Machine-learning estimates, not calculations

We ran estimated r²SCAN+rVV10 on Cs(100) [Im-3m]/PbZrO3(001) [Pbam] (remark: this method failed a lab check: work of separation) and found that its separation work is 0.65 J m-2.